Calculated results with some random noise added

wurtzite AlN (P63mc), complex formed by a gallium-for-aluminum substitution and a vacant nitrogen site by approximate hybrid DFT (HSE06) (remark: at or just beyond a band edge in HSE06) => (2−/3−) triple acceptor level above the valence band 5.83 eV
rhombohedral LaAlO3 (R-3c), complex formed by hydrogen at an interstitial site and hydrogen at an interstitial site by approximate hybrid DFT (HSE06) => Eb (positive if bound) for H_i^{•} + H_i^{•} → (H_i–H_i)^{••} 0.14 eV
monoclinic HfO2 (P21/c), N on O's site next to interstitial Li by approximate hybrid DFT (HSE06) => Eb (positive if bound) for N_O^{•} + Li_i^{•} → (N_O–Li_i)^{••} 0.13 eV
hexagonal GaN, complex formed by a boron-for-gallium substitution and a boron-for-gallium substitution by approximate hybrid DFT (HSE06) => Eb (positive if bound) for EF at the VBM 0.59 eV